Estimated by a model fitted to DFT

According to ML-r²SCAN+rVV10, cubic ScAl3 (111)/L12 NbIr3 (110) has a work of separation of 4.81 J/m². At the ML-r²SCAN+rVV10 level, Pm-3m PrMg(100) on Pm-3m KMgF3(100) (remark: this method failed a lab check: work of separation) shows a work of separation of 1.31 J/m².